Rough figures, taken from calculations and perturbed at random.

The entry for the vacancy–Na complex (VMg–NaMg) in rock salt magnesium monoxide records the approximate HSE06 pair binding energy for neutral defects (> 0 is attractive) as about 0.40 eV.
For the pair binding energy for neutral defects (> 0 is attractive) of the Ti–P complex (TiSi–PSi) in β-trisilicon tetranitride (P6<sub>3</sub>/m, no. 176), approximate HSE06 yields 2.39 eV.
Using approximate HSE06, we find that the pair binding energy for neutral defects (> 0 is attractive) for the Zr–Mg complex (ZrSi–MgSi) in alpha-quartz silicon(IV) oxide (remark: Mg_Si–Zr_Si(0) has rearranged away from the named sites; the host may rearrange around Mg_Si–Zr_Si(0); the host may rearrange around Mg_Si(0)) is 2.15 eV.
Within the approximate HSE06 approximation, the pair binding energy for neutral defects (> 0 is attractive) for B on Al's site next to S on N's site in wurtzite AlN (P63mc) takes the value about 1.6 eV.
